Q: What does ML-r2SCAN+rVV10 give for amorphous In58Ge28Nb14 oxide (remark: a learned potential made the glass)?
A: The density is 5.9 g/cm³.

Q: What does ML-r2SCAN with HSE06's shift give for amorphous Al54Hf35Y11 oxide (remark: a learned potential made the glass; this method failed a lab check)?
A: The estimated Tauc gap is 5.8 eV.

Task: estimate the ML-r2SCAN+rVV10 result for the hexagonal NbN (10-10)/fluorite CaF<sub>2</sub> (110) interface, fit 2 (remark: this method failed a lab check).
Answer: work of separation 0.5 J/m²

Task: estimate the ML-r2SCAN+rVV10 result for the ML GaS/Bi (0001) interface.
Answer: unrelaxed work of separation 0.2 J/m²